The numbers that follow are not calculations or measurements: all are machine-learned estimates of what the specified method would give. Some random noise has been added.

The entry for YTaO4(010) coated with Cu(111), with 7.5 atoms/nm² of S at the boundary (remark: not checked against measurements) records the ML-predicted DFT-r2SCAN separation energy per unit area (after relaxation, impurity kept on the side that minimizes the energy) as 0.06 J/m².
The ML-predicted DFT-r2SCAN prediction for the dopant segregation energy (positive if the dopant prefers the semiconductor interior to every interface site) of the Ta2AlC/Si(100) heterointerface hosting an extra O atom between lattice sites (remark: an idealized interface) is 0.0 eV.
For a system consisting of the Cu-Pd pair (Cu_i–Pd_Si) in Si, the ML-predicted DFT-HSE06 binding energy (neutral pair from neutral constituents, energy released on pairing) is 1.7 eV.
According to ML-predicted DFT-HSE06, the binding energy (positive if they attract) (between neutral defects) for Zr(i)-Cu(Ge) in diamond-cubic germanium (Fd-3m) equals 2.05 eV.
For a substitutional Cu dopant adjacent to a substitutional Sr dopant (CuGe–SrGe) in diamond-cubic germanium (Fd-3m, No. 227), we find the ML-predicted DFT-HSE06 association energy for neutral pair from neutral constituents (energy cost of separating the pair) to be 2.0 eV.
For the TiN(001)/Ni2B(101) junction incorporating Mn at a dose of 7.5e14 cm^-2 (remark: this method has passed no lab check, and failed one on pairs that react), we find the ML-predicted r2SCAN+rVV10 relaxed separation energy per unit area to be about 3.7 J/m².
Result for the Cu_i defect placed at the NbC-on-SiGe(110) interface (remark: an idealized interface), ML-predicted DFT-r2SCAN level, minimum segregation energy (interface minus semiconductor interior, at the most favourable site): -1.4 eV.
System: a single Cl interstitial at the SiGe(100) face beneath a layer of W (remark: an idealized interface); functional: ML-predicted DFT-r2SCAN; interface segregation energy (referenced to the dopant inside the semiconductor, negative if the best interface site attracts it): about -2.1 eV.
For the Ta interstitial in the interfacial region of W/Si(111) (remark: an idealized interface), we find the ML-predicted DFT-r2SCAN segregation energy (dopant energy at the best interface site minus that inside the semiconductor) to be about -2.7 eV.
We report the ML-predicted DFT-r2SCAN work of separation after relaxation for an overlayer of Cu(111) on YF3(010) with 13.6 atoms/nm² of F at the buried interface (remark: not checked against measurements) as 0.12 J/m².
Note that the ML-predicted DFT-HSE06 association energy for neutral pair from neutral constituents (energy released on pairing) for a missing O atom complexed with Ru incorporated on the Hf sublattice in HfSiO4 (hafnium silicate) (#141) is about 4.1 eV.
For In replacing Y complexed with Mn in an interstitial position (In_{Y}–Mn_{i}) in cubic yttria, the ML-predicted DFT-HSE06 E_b (neutral defects, positive if bound) is 0.8 eV.
The ML-predicted DFT-HSE06 functional places the binding energy (positive if they attract) (between neutral defects) for Fe on Si's site next to interstitial C in diamond cubic Si (Fd-3m) at 2.12 eV.
Within the ML-predicted DFT-r2SCAN approximation, the best-site segregation energy (interface minus semiconductor interior) for one W atom in an interstitial position at the plane of contact between amorphous SiO2 and Ge(100) (remark: an idealized interface; a learned potential made the glass) takes the value about -0.21 eV.
Q: What is the ML-predicted DFT-r2SCAN work of separation for Co(0001) bonded to Y2O3(110) with 6.3 atoms/nm² of O in between (remark: not checked against measurements)? A: about 1.3 J/m².
At the ML-predicted DFT-r2SCAN level, the segregation energy for Bi substituting for Si at the Si(111) face beneath a layer of Y2In (remark: an idealized interface) is -1.5 eV.
Entry for Se at a site normally held by Si placed at the Rh2Sb-on-Si(100) interface (remark: an idealized interface): ML-predicted DFT-r2SCAN segregation energy per dopant atom = about -2.1 eV.
